Estimated by a model fitted to DFT

Q: What does ML-estimated r2SCAN+rVV10 give for tetragonal TiGa3(001)/bcc Mo(111)?
A: The work of separation per unit area is 4.2 J/m2.

Task: estimate the ML-estimated r2SCAN+rVV10 result for P4/mmm FePd(101) on F-43m CdTe(111)B (remark: this method failed a lab check: work of separation).
Answer: work of separation per unit area 1.5 J/m2

Task: estimate the ML-estimated r2SCAN+rVV10 result for F-43m CdS(110) on P4/nmm LaSF(001).
Answer: work of separation per unit area 0.7 J/m2

Task: estimate the ML-estimated r2SCAN+rVV10 result for cubic NiAl(110)/rock-salt InTe(100).
Answer: work of separation per unit area 1.1 J/m2

Task: estimate the ML-estimated r2SCAN+rVV10 result for hexagonal GaN(10-10)/rhombohedral InF3(10-14).
Answer: work of separation per unit area 2.2 J/m2

Task: estimate the ML-estimated r2SCAN+rVV10 result for wolframite InNbO4(010)/rhombohedral ZnPtF6(01-12).
Answer: work of separation per unit area 0.9 J/m2

Q: What does ML-estimated r2SCAN+rVV10 give for cubic SrHg(100)/AuCu3-type TmIn3(100)?
A: The work of separation per unit area is 1.6 J/m2.

Task: estimate the ML-estimated r2SCAN+rVV10 result for Tl(0001) on Ti-terminated Ti2GaC(0001) (remark: this method has passed no lab check, and failed one on pairs that react).
Answer: interface separation energy 2.4 J/m2

Task: estimate the ML-estimated r2SCAN+rVV10 result for I4/mmm Mn2Au(001) on Ccce AuSn4(010).
Answer: work of separation per unit area 2.5 J/m2

Q: What does ML-estimated r2SCAN+rVV10 give for tetragonal Ga2AsP(100) [zincblende (110)]/hexagonal Li3As(10-10)?
A: The work of separation per unit area is 0.7 J/m2.

Q: What does ML-estimated r2SCAN+rVV10 give for Cmcm ZrGe2(001) on Fm-3m Cu(100)?
A: The work of separation per unit area is 2.6 J/m2.

Q: What does ML-estimated r2SCAN+rVV10 give for cubic RhSi(100)/tetragonal CuAl2(211)?
A: The work of separation per unit area is 2.7 J/m2.